# Predictions of a model fitted to DFT

## tetragonal BaAl2SiN4 (No. 121), V_N
ML-HSE06 results
remark: further charges may be stable
E(-1/0) - E_VBM: 3.55 eV

## Zn3BeTe4 (P-43m), N on Te's site
ML-HSE06 results
remark: further charges may be stable
E(-1/0) - E_VBM: 0.10 eV